Estimates, from a fitted model

For each compound: ML-estimated energy gap [eV]; ML-estimated formation enthalpy per atom [eV/atom]; ML-estimated Debye temperature θ_D [K]; ML-estimated zero-frequency dielectric constant
cubic copper bismuth oxide (Cu1.81Bi0.19O) (Pn-3m): 2.19, -0.59, 183, 9
hexagonal Ga2Ag2Fe2S3F8 (P-62c): 2.55, -1.9, 293, 9
barium neodymium telluride (BaNd2Te4): 1.43, -1.8, 176, 16
ytterbium niobium gallium selenide (Yb3Nb8Ga2Se19): 0.19, -1.1, 237, 19
Ho6Al2Ni3Pb4O23: 2.35, -2.5, 388, 17
CsY3GeTe7: 0.87, -1.2, 172, 15
Ba0.99Ge0.01Se: 3.48, -2.3, 205, 11
KTaTe2O7: 4.03, -1.9, 274, 33
tin copper oxide (Sn0.88Cu0.12O2): 3.28, -1.8, 501, 13
zirconium copper selenide (ZrCu3Se4): 1.57, -0.74, 228, 9
orthorhombic CsTmSiS3.6O0.4 (P212121): 3.55, -1.8, 214, 10
Sr2CdSb3As5: 0.72, -0.47, 208, 25
La2V2ClO9: 3.38, -2.9, 364, 13
cadmium magnesium sulfide (Cd0.8Mg0.2S): 2.86, -1.0, 230, 8
gold bromide (AuBr2): 1.50, -0.17, 108, 7.8
tetragonal C0.03Si0.97O2 (P42/mnm): 8.67, -3.0, 1166, 10